Surrogate-model predictions

- monoclinic HfO2, Be_Hf substitutional defect paired with the Sr_Hf substitutional defect at nearest-neighbour distance: ML-estimated HSE06 (remark: shallow levels aren't counted) +1/0 level relative to the VBM 0.54 eV